yttrium fluoride (P6$_3$/m), Zr substituting for Y (ZrY) / ML-r2SCAN with HSE06 band edges (remark: further charges may be stable) / transition level above valence band (0/-1): 9.11 eV